ML-r2SCAN predicts that AuPb on amorphous Al2O3 with 7 O/nm² between them (remark: a learned potential made the glass; this method failed a lab check) has an effective gate work function φ_m,eff of 5.31 eV.

ML-r2SCAN gives largely disordered MgZr on amorphous ZrO2 (remark: a learned potential made the glass; this method failed a lab check) an effective gate work function φ_m,eff of 3.55 eV.

ML-r2SCAN gives V3Sn on amorphous Al2O3 (remark: a learned potential made the glass; this method failed a lab check) an effective gate work function φ_m,eff of 4.17 eV.

ML-r2SCAN predicts that crystalline Mo3ZrN4 in contact with Al2O3 (remark: a learned potential made the glass; this method failed a lab check) has an effective gate work function φ_m,eff of 3.43 eV.

ML-r2SCAN predicts that Ru3Mo in contact with HfO2 (remark: a learned potential made the glass; this method failed a lab check) has an effective gate work function φ_m,eff of 4.25 eV.

ML-r2SCAN gives crystalline HfTiN2 in contact with SiO2 (remark: a learned potential made the glass; this method failed a lab check) an effective gate work function φ_m,eff of 3.30 eV.

ML-r2SCAN predicts that largely disordered AuPt in contact with Al2O3, with 7 interfacial O atoms per nm² (remark: a learned potential made the glass; this method failed a lab check) has an effective gate work function φ_m,eff of 6.49 eV.

ML-r2SCAN gives crystalline Mo3HfC4 in contact with Al2O3 (remark: a learned potential made the glass; this method failed a lab check) an effective gate work function φ_m,eff of 4.08 eV.

ML-r2SCAN predicts that Tl3Ti in contact with HfO2 (remark: a learned potential made the glass; this method failed a lab check) has an effective gate work function φ_m,eff of 3.65 eV.

ML-r2SCAN gives crystalline Ti3Mo on amorphous Al2O3 with 4.5 O/nm² between them (remark: a learned potential made the glass; this method failed a lab check) an effective gate work function φ_m,eff of 3.77 eV.

ML-r2SCAN gives Mg3Hf on amorphous Al2O3 with 2 O/nm² between them (remark: a learned potential made the glass; this method failed a lab check) an effective gate work function φ_m,eff of 3.35 eV.

ML-r2SCAN predicts that PtSc in contact with Al2O3, with 4.5 interfacial O atoms per nm² (remark: a learned potential made the glass; this method failed a lab check) has an effective gate work function φ_m,eff of 4.06 eV.

ML-r2SCAN gives crystalline NbVC2 in contact with HfSiO4, with 2 interfacial O atoms per nm² (remark: a learned potential made the glass; this method failed a lab check) an effective gate work function φ_m,eff of 5.48 eV.

ML-r2SCAN predicts that W3Tc in contact with HfO2 (remark: a learned potential made the glass; this method failed a lab check) has an effective gate work function φ_m,eff of 3.91 eV.

ML-r2SCAN gives NbPt on amorphous HfO2 (remark: a learned potential made the glass; this method failed a lab check) an effective gate work function φ_m,eff of 4.04 eV.

ML-r2SCAN gives BaCu in contact with HfO2, with 7 interfacial O atoms per nm² (remark: a learned potential made the glass; this method failed a lab check) an effective gate work function φ_m,eff of 3.52 eV.

ML-r2SCAN gives TlCr in contact with Al2O3 (remark: a learned potential made the glass; this method failed a lab check) an effective gate work function φ_m,eff of 3.96 eV.

ML-r2SCAN predicts that crystalline Ca3Os in contact with Al2O3, with 2 interfacial O atoms per nm² (remark: a learned potential made the glass; this method failed a lab check) has an effective gate work function φ_m,eff of 3.14 eV.

ML-r2SCAN predicts that Co3Ni on amorphous SiO2 (remark: a learned potential made the glass; this method failed a lab check) has an effective gate work function φ_m,eff of 4.25 eV.

ML-r2SCAN predicts that crystalline HfPdN2 in contact with HfSiO4, with 7 interfacial O atoms per nm² (remark: a learned potential made the glass; this method failed a lab check) has an effective gate work function φ_m,eff of 5.30 eV.

ML-r2SCAN predicts that crystalline WZnC2 in contact with HfO2, with 4.5 interfacial O atoms per nm² (remark: a learned potential made the glass; this method failed a lab check) has an effective gate work function φ_m,eff of 4.17 eV.

ML-r2SCAN predicts that La3Ta in contact with Al2O3, with 7 interfacial O atoms per nm² (remark: a learned potential made the glass; this method failed a lab check) has an effective gate work function φ_m,eff of 3.10 eV.

ML-r2SCAN predicts that largely disordered Lu3Al in contact with ZrO2 (remark: a learned potential made the glass; this method failed a lab check) has an effective gate work function φ_m,eff of 3.53 eV.

ML-r2SCAN predicts that largely disordered Zn3W in contact with ZrO2 (remark: a learned potential made the glass; this method failed a lab check) has an effective gate work function φ_m,eff of 3.89 eV.